Estimated by a model fitted to DFT

We ran ML-predicted r2SCAN+rVV10 on I-42m V3S(110) on Fm-3m Li2Te(111) (remark: this method failed a lab check: work of separation) and found that its work of separation is 0.8 J m-2. When HgCdTe2 (100) [P-4m2] [zincblende (110)] deposited on ZrS3 (001) [P2_1/m] is calculated with ML-predicted r2SCAN+rVV10, the work of separation is 0.2 J m-2. When P6222 NbGe2(0001) on P6/mmm YB2(10-11) is calculated with ML-predicted r2SCAN+rVV10, the work of separation is 2.6 J m-2. We ran ML-predicted r2SCAN+rVV10 on Pm-3m SmRh(110) on Im-3m Ta(110) and found that its work of separation is 3.7 J m-2.